formula; space group; method; result
P6/mmm YGa2(10-11) on F-43m InSb(110); -; ML-r2SCAN+rVV10; closest atomic contact across the interface 2.65 Å
Y4Mg4AlGaGe2Ir4; No. 65; ML-r2SCAN meta-GGA; Im ε_inter at ħω = 1 eV 29.6